formula, symmetry, method, electron effective mass [m_0]
Cs2Li3GaSe4, Ibam, ML-r²SCAN, 0.55
SrZrV2O8, P-3m1, ML-r²SCAN, 1.32